Machine-learning estimates, not calculations

bcc Li (110) on orthorhombic Sc₂Te₃ (001) by ML-predicted r2SCAN+rVV10 (remark: this method failed a lab check: work of separation) => separation work 1.14 J/m^2
rock-salt TbAs (100) on A15 Nb₃Au (100) by ML-predicted r2SCAN+rVV10 => separation work 2.34 J/m^2
P63mc MoN(10-10) on Pm-3m LaPd3(100) by ML-predicted r2SCAN+rVV10 => separation work 3.01 J/m^2
orthorhombic ZrSi (010) on hexagonal Mo₂GaC (0001) by ML-predicted r2SCAN+rVV10 => separation work 4.99 J/m^2
Pnma Ru2Si(001) on Cmcm ZrSi(010) by ML-predicted r2SCAN+rVV10 => separation work 3.71 J/m^2
hexagonal Be (101̄1) on wurtzite-derived Zn₂PN₃ (100) by ML-predicted r2SCAN+rVV10 (remark: this method failed a lab check: work of separation) => separation work 1.72 J/m^2
I41md NbP(101) on P63/mmc Ta2AlC(0001) by ML-predicted r2SCAN+rVV10 => separation work 4.84 J/m^2
hcp Os (0001) on hexagonal La₁₀Si₈O₃ (101̄0) by ML-predicted r2SCAN+rVV10 => separation work 3.48 J/m^2
hexagonal Zn (0001) on cubic PbTe (111) by ML-predicted r2SCAN+rVV10 (remark: this method failed a lab check: work of separation) => separation work 0.47 J/m^2
orthorhombic PtSi (011) on α-V₃S (110) by ML-predicted r2SCAN+rVV10 => separation work 2.86 J/m^2
fcc Au (111) on tetragonal Mn₂Au (001) by ML-predicted r2SCAN+rVV10 => separation work 2.9 J/m^2
bcc Nb (110) on orthorhombic ThS₂ (100) by ML-predicted r2SCAN+rVV10 (remark: this method failed a lab check: work of separation) => separation work 2.27 J/m^2
hexagonal NiAs (101̄0) on rhombohedral AlF₃ (101̄4) by ML-predicted r2SCAN+rVV10 (remark: this method failed a lab check: work of separation) => separation work 0.25 J/m^2
I4/mmm In(110) on Pnma Ni3B(001) by ML-predicted r2SCAN+rVV10 => separation work 2.86 J/m^2
tetragonal TiAl (001) on tetragonal Rb₂HgO₂ (001) by ML-predicted r2SCAN+rVV10 (remark: this method failed a lab check: work of separation) => separation work 0.29 J/m^2
hexagonal ScB₂ (101̄1) on SiO₂ (001) [I4̄2d] by ML-predicted r2SCAN+rVV10 (remark: this method failed a lab check: work of separation) => separation work 2.32 J/m^2
orthorhombic Ru₅Si₃ (010) on AlB2-type YbSi₂ (101̄1) by ML-predicted r2SCAN+rVV10 => separation work 3.79 J/m^2
C2/m TaAs2(10-1) on Pm-3m HoTl(111) by ML-predicted r2SCAN+rVV10 => separation work 2.3 J/m^2
hexagonal NbB₂ (0001) on tetragonal PbTiO₃ (100) by ML-predicted r2SCAN+rVV10 (remark: this method failed a lab check: work of separation) => separation work 2.9 J/m^2
B2 YAg (111) on α-Ti₃AlC₂ (0001) by ML-predicted r2SCAN+rVV10 => separation work 2.96 J/m^2
cubic Pd₃Sn (111) on cubic Mo₃Ge (110) by ML-predicted r2SCAN+rVV10 => separation work 3.77 J/m^2
cubic ScSb (100) on tetragonal SnO₂ (110) by ML-predicted r2SCAN+rVV10 (remark: this method failed a lab check: work of separation) => separation work 1.13 J/m^2
hexagonal HfB₂ (101̄1) on rock-salt ThSe (100) by ML-predicted r2SCAN+rVV10 => separation work 2.1 J/m^2
trigonal Ta₂C (0001) on hexagonal HfB₂ (101̄1) by ML-predicted r2SCAN+rVV10 => separation work 4.83 J/m^2